Al3Sc(111) bonded to TiO2(101) (anatase structure) by ML-r2SCAN+rVV10 with HSE06 band edges => electron barrier 0.04 eV
CuZn(110) on MgF2(101) (rutile structure) by ML-r2SCAN+rVV10 with HSE06 band edges => electron barrier 3.25 eV
CuPd(110) bonded to Sr-terminated SrHfO3(010) (orthorhombic perovskite type) by ML-r2SCAN+rVV10 with HSE06 band edges => electron barrier 3.03 eV
Ag(111) bonded to Y2Si2O7(110) (thortveitite type) by ML-r2SCAN+rVV10 with HSE06 band edges => electron barrier 2.71 eV
W(110) bonded to GaPO4(01−12) (berlinite type) by ML-r2SCAN+rVV10 with HSE06 band edges => electron barrier 2.50 eV
NiAl(110) bonded to MgWO4(−111) (wolframite type) by ML-r2SCAN+rVV10 with HSE06 band edges => electron barrier 0.67 eV
Sb(0001) on Si2N2O(010) (sinoite structure) by ML-r2SCAN+rVV10 with HSE06 band edges => electron barrier 4.15 eV
Al3Sc(111) bonded to SiO2(100) (rutile structure) by ML-r2SCAN+rVV10 with HSE06 band edges => electron barrier 2.45 eV
Ag(001) bonded to NaTaO3(120) (orthorhombic perovskite type) by ML-r2SCAN+rVV10 with HSE06 band edges => electron barrier 0.04 eV
Ir(001) on AlPO4(10−12) (berlinite structure) by ML-r2SCAN+rVV10 with HSE06 band edges => electron barrier 3.45 eV
Au(111) bonded to SrO(001) (rock salt type) by ML-r2SCAN+rVV10 with HSE06 band edges => electron barrier 3.25 eV
Pt(001) bonded to SrMoO4(112) (scheelite type) by ML-r2SCAN+rVV10 with HSE06 band edges => electron barrier 1.82 eV
Cu(111) on SiO2(110) (rutile structure) by ML-r2SCAN+rVV10 with HSE06 band edges => electron barrier 3.35 eV
Mg(0001) on SiO2(0001) (quartz structure) by ML-r2SCAN+rVV10 with HSE06 band edges => electron barrier 1.93 eV
CoAl(110) on Pb-ended PbTiO3(100) (tetragonal perovskite structure) by ML-r2SCAN+rVV10 with HSE06 band edges => electron barrier 1.13 eV
Ni(111) on InTaO4(010) (wolframite structure) by ML-r2SCAN+rVV10 with HSE06 band edges => electron barrier 1.87 eV
Co(0001) bonded to Ta2O5(110) (B-type pentoxide type) by ML-r2SCAN+rVV10 with HSE06 band edges => electron barrier 1.75 eV
Ga(010) bonded to CaTiO3(100) (orthorhombic perovskite type) by ML-r2SCAN+rVV10 with HSE06 band edges => electron barrier 0.10 eV
Cd(0001) bonded to MgO(001) (rock salt type) by ML-r2SCAN+rVV10 with HSE06 band edges => electron barrier 3.58 eV
Sn(100) bonded to CaF2(110) (fluorite type) by ML-r2SCAN+rVV10 with HSE06 band edges => electron barrier 4.35 eV
Re(0001) bonded to Ca-terminated CaZrO3(010) (orthorhombic perovskite type) by ML-r2SCAN+rVV10 with HSE06 band edges => electron barrier 1.76 eV
Os(0001) on MgF2(100) (rutile structure) by ML-r2SCAN+rVV10 with HSE06 band edges => electron barrier 3.25 eV
Ni(111) on MgSiN2(010) (β-NaFeO2 structure) by ML-r2SCAN+rVV10 with HSE06 band edges => electron barrier 3.03 eV
W(110) bonded to Ta3N5(011) (pseudobrookite type) by ML-r2SCAN+rVV10 with HSE06 band edges => electron barrier 0.26 eV
Rh(001) on LaAlO3(10−10) (rhombohedral perovskite structure) by ML-r2SCAN+rVV10 with HSE06 band edges => electron barrier 2.40 eV
CuAu(101) bonded to Hf-terminated SrHfO3(010) (orthorhombic perovskite type) by ML-r2SCAN+rVV10 with HSE06 band edges => electron barrier 2.83 eV
Au(111) bonded to Y2SiO5(001) (X2 oxyorthosilicate type) by ML-r2SCAN+rVV10 with HSE06 band edges => electron barrier 4.23 eV
TiAl(101) bonded to BaO(110) (rock salt type) by ML-r2SCAN+rVV10 with HSE06 band edges => electron barrier -0.06 eV
Al(111) on AlF3(11−20) (rhombohedral trifluoride structure) by ML-r2SCAN+rVV10 with HSE06 band edges => electron barrier 1.41 eV
Rh(001) on BeAl2O4(101) (olivine structure) by ML-r2SCAN+rVV10 with HSE06 band edges => electron barrier 4.92 eV
Rh(111) on KCl(001) (rock salt structure) by ML-r2SCAN+rVV10 with HSE06 band edges => electron barrier 2.91 eV
Pt3Sn(111) bonded to Sb2O3(100) (valentinite type) by ML-r2SCAN+rVV10 with HSE06 band edges => electron barrier 1.50 eV